Estimated by a model fitted to DFT

When a F4̄3m silicon carbide (100)/P3̄m1 calcium magnesium nitride (0001) stack is calculated with ML-r²SCAN+rVV10, the work of separation W_sep is 3.25 J m⁻².
When Pm-3m BaNbO3(100) on P4mm PbTiO3(100) is calculated with ML-r²SCAN+rVV10 (remark: this method failed a lab check: work of separation), the work of separation W_sep is 2.88 J m⁻².